Estimated by a model fitted to DFT

P42/mnm Ti2N(111) on I4/mmm Pa(110) was studied in ML-estimated r²SCAN+rVV10, where its work of separation equals 3.74 J/m2.
a film of La(001) on Ti2N(111) was studied in ML-estimated r²SCAN+rVV10 (remark: this method has passed no lab check, and failed one on pairs that react), where its work of separation equals 2.05 J/m2.
Within ML-estimated r²SCAN+rVV10, R32 Ni3S2(01-12) on Cmc21 MoP2(111) is found to have a work of separation of 2.61 J/m2.
Within ML-estimated r²SCAN+rVV10, Pnma BeAl2O4(010) on F-43m AlSb(110) is found to have a work of separation of 0.59 J/m2.
Within ML-estimated r²SCAN+rVV10, a Ni(100)/AgGaTe2(110) stack (remark: this method failed a lab check: work of separation) is found to have a work of separation of 2.04 J/m2.
Within ML-estimated r²SCAN+rVV10, I-42d CuInTe2(001) on Fm-3m CaSe(100) is found to have a work of separation of 0.3 J/m2.
a Pt2Ge(10-11)/V2AlC(0001) stack was studied in ML-estimated r²SCAN+rVV10, where its work of separation equals 4.67 J/m2.
Within ML-estimated r²SCAN+rVV10, an YZn(110)/GeS(001) stack (remark: this method failed a lab check: work of separation) is found to have a work of separation of 1.66 J/m2.
P42/mnm V8N(100) on Im-3 IrAs3(100) was studied in ML-estimated r²SCAN+rVV10 (remark: this method failed a lab check: work of separation), where its work of separation equals 4.59 J/m2.
F-43m AlSb(110) on Fm-3m Ba2MgWO6(100) was studied in ML-estimated r²SCAN+rVV10, where its work of separation equals 0.64 J/m2.
Within ML-estimated r²SCAN+rVV10, a film of Cu3Au(111) on Ti5Si3(10−10) (remark: this method has passed no lab check, and failed one on pairs that react) is found to have a work of separation of 3.23 J/m2.
a rhombohedral MoS2(0001)/6H SiC(0001)A stack was studied in ML-estimated r²SCAN+rVV10, where its work of separation equals 1.15 J/m2.
Within ML-estimated r²SCAN+rVV10, a NbRu(101)/NdAlO3(10-14) stack (remark: this method failed a lab check: work of separation) is found to have a work of separation of 2.54 J/m2.
Within ML-estimated r²SCAN+rVV10, a Co2MnSi(110)/HfSi(001) stack is found to have a work of separation of 3.13 J/m2.
a film of Ca(111) on ThO2(110) was studied in ML-estimated r²SCAN+rVV10 (remark: this method failed a lab check: a work of adhesion's change between two substrates), where its work of separation equals 1.04 J/m2.
Within ML-estimated r²SCAN+rVV10, Pm-3m BaMoO3(111) on Fm-3m LaS(100) is found to have a work of separation of 1.48 J/m2.